# Estimates from a network trained on simulations for materials that may not exist (not simulated directly)

Crystal; Space group; Case; Functional; Remark; E_f(q = -1, EF = E_VBM) [eV]
zinc selenide; P63mc, hexagonal; H in an interstitial position, in the growth that favours it most; ML-r²SCAN with HSE06 band edges; further charges may be stable; 4.00
ZnZrSb2; I-42d, tetragonal; vacancy on the Sb sublattice, in the growth that favours it most; ML-r²SCAN+rVV10 with HSE06 band edges; further charges may be stable; 3.12
gallium oxide; Imm2, orthorhombic; Cr at the Ga position, in the growth that favours it most; ML-r²SCAN with HSE06 band edges; further charges may be stable; 5.64
palladium disulfide; P-3m1, trigonal; H at the S position, in the growth that favours it most; ML-r²SCAN+rVV10 with HSE06 band edges; further charges may be stable; 2.30